# Output of a DFT surrogate for materials that may not exist

compound & space group & case & method & remark & result \\
\hline
Cs$_5$P$_2$I$_2$ & Cmce, No. 64 & (111) face & ML-r2SCAN+rVV10 & - & ionization energy 2.00 eV \\
CsMo$_3$Te$_3$ & P6$_3$/m, No. 176 & (11-20) face & ML-r2SCAN+rVV10 & - & work function 3.56 eV \\
Ba3Ca4O7 & Immm & neutral Ba vacancy, Ba-rich & ML-DFT-r2SCAN & - & defect formation energy 6.58 eV \\
Cd$_4$SiHg$_3$P$_{14}$ & C2/m, No. 12 & substitutional carbon impurity at the phosphorus site, growth conditions giving the lowest defect formation energy & ML-r2SCAN with HSE06 band edges & further charges may be stable & formation energy with Fermi level in mid gap 2.17 eV \\
MgAs$_2$F$_{12}$ & P-1, No. 2 & magnesium vacancy hopping, ion charge: 2, path: the easiest & ML-HSE06 on a learned potential's paths & - & migration barrier 1.67 eV \\
LuZn$_2$Y$_2$ & I4/mmm, No. 139 & - & ML-DFT-r2SCAN & - & bulk modulus 61 GPa \\
a-Nb$_{70}$B$_{20}$Ti$_{10}$ & - & - & ML-DFT-r2SCAN & a learned potential made the glass; the modulus is about 15% above a fully relaxed glass's & Young's modulus 141 GPa \\
MnNi$_3$–InP(110) interface & - & - & ML-DFT-r2SCAN & - & interface energy 1.02 J/m² \\